Machine-learning estimates for materials that may not exist.

With ML-r2SCAN+rVV10, we obtain for rhombohedral Y6Ni2Sb2AsSe6 (R-3m) a modulus of rigidity (G) of 35.9 GPa.
With ML-DFT-r2SCAN, we obtain for double perovskite Sr2InReO6 a modulus of rigidity (G) of 64 GPa.